Task: estimate the ML-r²SCAN+rVV10 result for Au(001) on CaF2(110) (fluorite structure) (remark: this method failed a lab check).
Answer: work of separation W_sep 0.49 J/m²

Task: estimate the ML-r2SCAN result for cubic Sn₁₂Ti₃ZrCa₄ (P4̄3m).
Answer: compression modulus 60 GPa